crystal, space group, case, theory, remark, result
K2Mn3P6Rh11, "P4/nmm, #129", -, ML-r2SCAN, -, plasma frequency 2.54 eV
gallium antimonide/In0.625Ga0.375As0.75Sb0.25 heterojunction on a (001) InP substrate, -, -, ML-HSE06 + spin-orbit coupling, this method failed a lab check, electron barrier from the first layer into the second -0.86 eV
film of cubic zinc gallate (111) on tetragonal hafnium oxide (001), -, -, ML-r2SCAN+rVV10 with HSE06 band edges, -, valence offset (film less substrate) 1.32 eV
BaCaMg, "Pnma, #62", -, ML-r2SCAN, -, plasma frequency 2.09 eV
bilayer Mn3S4, -, -, ML-r2SCAN+rVV10, this method failed a lab check, work of separation 0.434 J/m²
AuGa3Rb, "I4mm, #107", "neutral Ga vacancy, Ga-rich", ML-r2SCAN, -, formation energy 0.82 eV
CdFNbO3, "P21/m, #11", "(0 0 1) facet, from the bulk band edges", ML-HSE06, -, ionization energy 8.35 eV
Ba5O23S3Sr3Te3, "I4/mmm, #139", -, ML-r2SCAN, -, hole mass 3.13 m_e
Al4In, "I4/mmm, #139", -, ML-PBEsol, -, formation energy 0.05 eV per atom
Sr2Cu3Ge5, Ibam, -, ML-r2SCAN, without LO-TO splitting, highest zone-center phonon 230 cm⁻¹
titanium aluminide (101)/indium oxide (11−20) (corundum structure), -, -, ML-r2SCAN+rVV10, this method failed a lab check, work of separation 3.40 J/m²
hafnium nitride on H-terminated diamond(001), -, -, ML-r2SCAN with HSE06 band edges, this method failed a lab check, electron barrier 4.39 eV
trigonal BaMg2Bi2(0001)/orthorhombic tantalum(V) nitride (001) stack, -, -, ML-r2SCAN+rVV10, this method failed a lab check, work of separation 1.56 J/m²
CsK2Po4Ta, "I-42m, #121", -, ML-r2SCAN+rVV10, -, hole mass 0.78 m_e
TaPt3 on 6H-SiC(0001), -, -, ML-r2SCAN, -, interface energy 1.34 J/m²
film of monoclinic gadolinium niobate (010) on tetragonal CuBSe2(110), -, -, ML-r2SCAN+rVV10 with HSE06 band edges, 4f levels left out, valence offset (film less substrate) -3.31 eV
non-crystalline Si36Al1.5O38.7N23.7, -, -, ML-r2SCAN with HSE06's shift, a learned potential made the glass; this method failed a lab check, predicted Tauc gap 5.37 eV
Li4O5Se, "Imm2, #44", -, ML-r2SCAN, -, formation energy -1.73 eV per atom
Bi12Hg2Pd4Pt11Ta2, "R-3m, #166", (10-17) facet, ML-RPBE, -, adsorption energy of O by RPBE -0.04 eV
cubic sodium oxide (111)/cubic platinum(111) stack, -, -, ML-r2SCAN+rVV10, this method failed a lab check, work of separation 0.85 J/m²
Sb3Ir/silica gate stack, -, -, ML-r2SCAN, a learned potential made the glass, unrelaxed work of separation 0.04 J/m²
AsCa2HfIn, "I4/mmm, #139", -, ML-HSE06, -, predicted band gap 0.00 eV
C10H12Cl4MnN2, "P-1, #2", -, ML-r2SCAN+rVV10, -, hole mass 21.0 m_e
AgTaMoS4, R-3m, -, ML-r2SCAN+rVV10, -, formation energy -0.89 eV per atom